## AgAlTeS (space group Cc)
ML-r2SCAN and r2SCAN+rVV10 results
static dielectric constant: 8.9

## a-(SiO2)0.448(CaO)0.402(La2O3)0.149
ML-r2SCAN+rVV10 results
remark: a learned potential made the glass
formation energy: -3.37 eV/atom

## GaY4N5 (space group P2/m), N-site vacancy
ML-HSE06 results
remark: further charges may be stable
transition level above valence band (+1/0): 1.47 eV

## amorphous Zn13Sc12S75
ML-r2SCAN+rVV10 results
remark: a learned potential made the glass
formation energy: -0.59 eV/atom

## GaN(0001) contacted by V3Pd
ML-r²SCAN results
interface energy: 0.70 J/m²

## interface of Ge0.90625Sn0.09375 with Si (substrate: Si0.5Ge0.5(001))
ML-HSE06 with spin–orbit coupling results
remark: this method failed a lab check
electron barrier from the first layer into the second: -0.59 eV

## double perovskite RuErBa2O6
ML-r²SCAN results
hole mass: 2.54 m_e

## amorphous SiO2/HfO2 with a mixed-oxide dipole layer (75% Tb, 25% W)
ML-r²SCAN results
remark: a learned potential made the glass; this method failed a lab check; the HfO2 is largely crystalline
threshold shift: -0.287 V

## MoLiO2 (space group R-3m), (10-14) slab
ML-r2SCAN+rVV10 results
surface energy: 1.29 J/m²

## FeCoAl (space group P-3m1), (0001) surface
ML-r²SCAN results
work function: 4.24 eV

## amorphous As39Si19S42
ML-r2SCAN+D3 results
remark: a learned potential made the glass
formation energy: -0.27 eV/atom

## CdCu2GeTe3Si (space group Cm)
ML-r²SCAN results
electronic permittivity by r2SCAN: 13.3